Estimates for ideal, clean interfaces

an Al₃Sc(111)/Ta-terminated TaN(0001) (ε-TaN type) stack was studied in surrogate r²SCAN+rVV10 (remark: this method has passed no lab check, and failed one on pairs that react), where its work of separation equals 4.44 J/m².

Within surrogate r²SCAN+rVV10, a Zr(0001)/Mo-terminated rhombohedral MoB2-type MoB₂(0001) stack (remark: this method has passed no lab check, and failed one on pairs that react) is found to have a work of separation of 4.15 J/m².